Estimated by a model fitted to DFT

Q: What does ML-estimated r2SCAN give for the +3 state of interstitial Lu atoms in GaAs (zinc-blende)?
A: The migration barrier is 1.55 eV.